Properties predicted by machine learning for possibly hypothetical materials:

We ran ML-r2SCAN meta-GGA on N1 S1 Sc4 Se2 (space group #63) and found that its ΔE_f is -1.9 eV per atom.
When Co1 Fe1 Ge3 Ni3 (space group #6) is calculated with ML-DFT (PBEsol), the ΔE_f is -0.3 eV per atom.
We ran ML-HSE06 with spin–orbit coupling on the interface of GaAs0.3125P0.6875 with In0.0625Al0.5625Ga0.375Sb on a (001) ZnTe substrate (remark: this method failed a lab check) and found that its VBO (GaAs0.3125P0.6875 relative to In0.0625Al0.5625Ga0.375Sb) is -0.3 eV.
When the (001) face of Ba2 F2 S2 Zn1 (space group #115) (from the bulk band edges) is calculated with ML-HSE06 hybrid DFT, the valence band maximum below the vacuum level is 5.0 eV.
We ran ML-r2SCAN+rVV10 on monolayer BiOCl on Y(0001) and found that its rigid work of separation is 4.9 J m-2.
When a neutral O vacancy defect in zirconium pyrophosphate (space group #23) (O-rich) is calculated with ML-r2SCAN meta-GGA, the formation enthalpy is 4.3 eV.
We ran ML-HSE06 hybrid DFT on Cu1 Li1 N5 Si3 (space group #4) and found that its estimated electronic band gap is 2.2 eV.
We ran ML-HSE06 hybrid DFT on B7 Be2 Li1 O16 Sn2 (space group #14) and found that its estimated electronic band gap is 5.0 eV.
When Bi1 Cs1 O2 (space group #15) is calculated with ML-HSE06+D3, the estimated electronic band gap is 3.4 eV.
When In1 Li1 Mg2 O5 Zn1 (space group #1) is calculated with ML-r2SCAN meta-GGA, the hole effective mass m_p* is 2.6 m_e.
When amorphous Si39Y28La28Ti5 oxynitride with 31% N is calculated with an ML model of a learned potential, the density is 4.7 g/cm3.
We ran ML-r2SCAN meta-GGA on Co2 Li1 N3 (space group #160) and found that its modulus of rigidity (G) is 69 GPa.
We ran ML-r2SCAN+rVV10 on a-Te-S-In (35 at.% S and 14 at.% In, balance Te) (remark: a learned potential made the glass) and found that its energy of formation from the elements is -0.1 eV per atom.
We ran ML-r2SCAN+rVV10 on a-Si-Hf-Se (19 at.% Hf and 17 at.% Se, balance Si) (remark: a learned potential made the glass) and found that its energy of formation from the elements is -0.3 eV per atom.
We ran an ML model of a learned potential on a-Se-Si-As (40 at.% Si and 12 at.% As, balance Se) and found that its density is 3.3 g/cm3.
When the (010) face of Ag1 Sc1 Ti4 (space group #65) is calculated with ML-r2SCAN meta-GGA, the surface energy γ is 1.6 J m-2.